Ca2Nb2O7 (space group Fd-3m), Ca migration by the interstitial mechanism, charge: 2, path: the easiest by ML-HSE06 on a learned potential's paths => migration barrier Em 0.98 eV
GeSi3 (space group P-3m1), Ge migration by the interstitial mechanism, path: the easiest by ML-HSE06 on a learned potential's paths => migration barrier Em 0.47 eV
CaP₂O₆ (space group C2/m, monoclinic), O diffusion via vacancies, ion charge: -2, path: the easiest by ML-HSE06 on a learned potential's paths => migration barrier Em 0.68 eV
BaScO₃ (space group Pm3̄m, cubic), O diffusion via vacancies, path: the easiest by ML-r²SCAN on a learned potential's paths => migration barrier Em 0.80 eV
AgAuO2 (space group R-3m), Ag migration by the interstitial mechanism, charge: 1, path: the easiest by ML-r²SCAN on a learned potential's paths => migration barrier Em 0.18 eV
Re₂Mg₇ (space group Pbam, orthorhombic), Mg diffusion via vacancies, path: the easiest by ML-r²SCAN on a learned potential's paths => migration barrier Em 0.41 eV
Ca₂Zr₇Ti₇Zn₂O₃₂ (space group R3̄, rhombohedral), Ca diffusion via vacancies, ion charge: 2, path: the easiest by ML-HSE06 on a learned potential's paths => migration barrier Em 1.67 eV
CdS (space group P6₃mc, hexagonal), migration of the Cd interstitial, ion charge: 2, path: the easiest by ML-r²SCAN+rVV10 on a learned potential's paths => migration barrier Em 0.47 eV